Neural-network predictions for materials that may not exist (not simulated directly):

When the Rh<sub>2</sub>ZnGa<sub>2</sub>(100) surface [P4/mbm] is calculated with ML-DFT (r2SCAN), the γ<sub>surf</sub> is 1.35 J/m².

We ran ML-r2SCAN+rVV10 on the CsGaTe<sub>2</sub>(301) surface [I-42d] and found that its γ<sub>surf</sub> is 0.34 J/m².

When a (22-1) slab of Na<sub>7</sub>O<sub>2</sub>(PO<sub>4</sub>) [Cc] is calculated with ML-r2SCAN+rVV10, the γ<sub>surf</sub> is 0.64 J/m².

When the (101) surface of TiSiO4 [I41/amd] is calculated with ML-DFT (r2SCAN), the γ<sub>surf</sub> is 0.96 J/m².